Surrogate-model predictions

| crystal | symmetry | case | functional | result |
|---|---|---|---|---|
| theta-Al2O3 | - | nearest-neighbor pair of I replacing an O atom and Ca substituting for Al | surrogate HSE06 | pair binding energy (Ca_Al(-1) + I_O(+1) → Ca_Al–I_O(0)) 1.01 eV |
| rutile TiO2 | - | substitutional N on the O sublattice next to a N atom at an interstitial site | surrogate HSE06 | binding energy of the neutral pair 1.36 eV |
| beta-Ga2O3 | - | Ti_Ga-H_i pair | surrogate HSE06 | pair binding energy (Ti_Ga(0) + H_i(+1) → Ti_Ga–H_i(+1)) 0.02 eV |
| SiGe, ordered as zinc blende (the real alloy is random) | - | Ni interstitial immediately neighbouring a vacancy on the Ge sublattice | ML-HSE06 | fixed-charge binding energy (q = -2) 1.85 eV |
| wurtzite ZnO | P63mc | nearest-neighbour pair of substitutional Nb on the Zn site and Sc occupying one Zn site | estimated HSE06 | binding energy (positive if they attract) (Fermi level at the valence band's top) -1.26 eV |
| ZB GaAs | - | single Ta atom replacing Ga and one Cl atom in an interstitial position on neighbouring sites | ML-estimated HSE06 | charge-neutral pair binding energy 1.09 eV |
| 4H-SiC | - | Be_Si substitution paired with a Ge_C substitution | ML-predicted HSE06 | binding energy (positive if they attract) (Be_Si(-2) + Ge_C(0) → Be_Si–Ge_C(-2)) 0.55 eV |
| wurtzite GaN | - | In on Ga's site next to a vacancy of N | surrogate HSE06 | binding energy (positive if they attract) (In_Ga(0) + v_N(0) → In_Ga–v_N(0)) 0.75 eV |
| monoclinic HfO2 | P21/c | nearest-neighbor pair of an extra, interstitial N atom and a Li_i interstitial | estimated HSE06 | binding energy associated with Li_i(+1) + N_i(+2) → Li_i–N_i(+3) -0.17 eV |
| wurtzite AlN | P63mc | nearest-neighbor pair of a lithium atom at an interstitial site and manganese in place of one aluminum atom | ML-estimated HSE06 | binding energy at E_F = the conduction band's bottom 0.82 eV |
| hexagonal La2O3 | - | Mg_La substitution next to a Sr_La substitution | ML-predicted HSE06 | energy lowering upon pairing, Mg_La(-1) + Sr_La(-1) → Mg_La–Sr_La(-2) 0.03 eV |
| bulk 2H-MoS2 | - | nearest-neighbor pair of Sc at a Mo site and Nb in place of one Mo atom | estimated HSE06 | binding energy associated with Nb_Mo(-1) + Sc_Mo(-1) → Nb_Mo–Sc_Mo(-2) -0.52 eV |
| tetragonal SrTiO3 | I4/mcm | F_O-F_i complex | ML-estimated HSE06 | binding energy associated with F_O(+1) + F_i(+1) → F_O–F_i(+2) 0.1 eV |
| bixbyite In2O3 | Ia-3 | single Y atom replacing In next to substitutional P on the In site | estimated HSE06 | binding energy in the neutral charge state 0.32 eV |
| CuAu-I ordered InGaAs2 | - | Sb_In-In_i complex, an ordered alloy | surrogate HSE06 | binding energy for E_F pinned at the valence band's top -0.96 eV |
| zinc-blende InP | - | first-neighbour pair formed by Ge on the In sublattice and one B atom in place of a host In atom | ML-HSE06 | stabilization energy of the pair in B_In(0) + Ge_In(+1) → B_In–Ge_In(+1) -0.08 eV |
| litharge-type SnO | - | nearest-neighbour pair of the Sn-on-O substitution and substitutional Na on the Sn site | ML-HSE06 | binding energy associated with Na_Sn(-1) + Sn_O(+4) + h⁺ → Na_Sn–Sn_O(+4) 2.44 eV |
| 2H-WS2 | P63/mmc | one Zn atom in place of a host W atom next to a single Ti atom replacing W | surrogate HSE06 | binding energy of the pair in charge state -3 -0.63 eV |
| silicon | - | complex of a phosphorus atom occupying a silicon site and a Fe_i interstitial | ML-HSE06 | binding energy for E_F pinned at the valence band's top -0.47 eV |
| β-Si3N4 | - | Mg_Si-Y_Si complex | ML-estimated HSE06 | binding energy associated with Mg_Si(-2) + Y_Si(-1) → Mg_Si–Y_Si(-3) -1.22 eV |
| monoclinic ZrO2 | P21/c | Ba occupying one Zr site in the first coordination shell of the H interstitial | ML-HSE06 | neutral complex dissociation energy 3.84 eV |
| α-quartz SiO2 | - | Hf on Si's site next to interstitial Be | ML-estimated HSE06 | binding energy for Hf_Si(-1) + Be_i(0) → Hf_Si–Be_i(-1) 0.63 eV |
| BN | F-43m | O on N's site next to Zr on B's site | ML-HSE06 | binding energy (positive if they attract) (Fermi level at mid-gap) -0.19 eV |
| tetragonal GeO2 | - | As atom occupying a Ge site next to Zr on the Ge site | estimated HSE06 | fixed-charge binding energy (q = +1) 0.12 eV |
| HfSiO4 | I41/amd | complex of a Lu atom occupying a Si site and N substituting for O | ML-estimated HSE06 | complex binding energy for total charge -2 -0.97 eV |
| InGaZnO4 | P2/m | nearest-neighbor pair of an extra, interstitial Be atom and Y replacing a Zn atom, an ordered alloy | estimated HSE06 | E_B (neutral) -0.42 eV |